Surrogate-model predictions

According to estimated r2SCAN+rVV10, γ-Bi$_{2}$MoO$_{6}$(100) grown on β-NaN$_{3}$(01-12) has a work of separation of 0.49 J/m². At the estimated r2SCAN+rVV10 level, cubic LaCd(111) grown on CsCl-type NdCd(111) shows a work of separation of 2.46 J/m². At the estimated r2SCAN+rVV10 level, bcc Mo(100) grown on tetragonal NbTe$_{4}$(100) shows a work of separation of 2.63 J/m². At the estimated r2SCAN+rVV10 level, orthorhombic Sc$_{2}$Te$_{3}$(001) grown on rhombohedral KYS$_{2}$(0001) shows a work of separation of 0.25 J/m².